fwiw the ML-estimated thermal conductivity κ of TiFe0.665Co0.5Sb0.97P0.03 is 7.5 W/(m K)